Approximate values: calculated results with some random noise added.

For a film of tetragonal CuInSe2(110) on rhombohedral NaTmS2(10-14) (remark: 4f levels left out), the Ec(CuInSe2) - Ec(NaTmS2) at the approximate r²SCAN+rVV10 with HSE06 band edges level of theory is about -0.79 eV.
The approximate r²SCAN+rVV10 with HSE06 band edges number for the Ec(HfO2) - Ec(ThS2) of a film of ferroelectric orthorhombic HfO2(110) on orthorhombic ThS2(011) is 1.64 eV.
For a film of trigonal GeO2(10-10) on HfO2(011) [Pbca], the Ec(GeO2) - Ec(HfO2) at the approximate r²SCAN+rVV10 with HSE06 band edges level of theory is -1.23 eV.
For a film of trigonal Ge2Sb2Te5(0001) on tetragonal GeO2(100), the Ec(Ge2Sb2Te5) - Ec(GeO2) at the approximate r²SCAN+rVV10 with HSE06 band edges level of theory is about 1.1 eV.
With exchange and correlation described by approximate r²SCAN+rVV10 with HSE06 band edges, the Ec(Y2SiO5) - Ec(BeF2) for a film of monoclinic Y2SiO5(20-1) on trigonal BeF2(10-11) is about -0.90 eV.
We report the approximate r²SCAN+rVV10 with HSE06 band edges Ec(HfO2) - Ec(LiOH) for a film of tetragonal HfO2(001) on tetragonal LiOH(001) as 0.4 eV.
Result for a film of orthorhombic LaCrO3(100) on rhombohedral ZnSnO3(11-20), approximate r²SCAN+rVV10 with HSE06 band edges level, Ec(LaCrO3) - Ec(ZnSnO3): 2.04 eV.
Note that the approximate r²SCAN+rVV10 with HSE06 band edges Ec(Zn2PN3) - Ec(WS2) for Cmc21 Zn2PN3(100) on P63/mmc WS2(0001) is about 2.45 eV.
The approximate r²SCAN+rVV10 with HSE06 band edges value of the Ec(Na3AgO2) - Ec(LaOCl) for a film of orthorhombic Na3AgO2(110) on tetragonal LaOCl(001) is -0.2 eV.
The entry for a film of rhombohedral Bi2Se3(0001) on orthorhombic SrV2O6(100) records the approximate r²SCAN+rVV10 with HSE06 band edges Ec(Bi2Se3) - Ec(SrV2O6) as about -0.4 eV.
